Learned estimates of DFT results for real and hypothetical materials (not first-principles results)

ML-HSE gives Zr3Ce4Sn3O20 [Pmm2] an estimated band gap of 3.3 eV.